Surrogate-model predictions

monoclinic HfO2 [P21/c], complex of C occupying one O site and substitutional B on the Hf site at nearest-neighbour separation
functional: ML-estimated HSE06
remark: shallow levels aren't counted
charge transition level (+3/+1) below the conduction band minimum: 2.64 eV

θ-Al2O3, first-neighbour pair formed by Be on the Al sublattice and a single Si atom replacing O
functional: ML-estimated HSE06
remark: shallow levels aren't counted
transition level below conduction band (+1/-1): 3.11 eV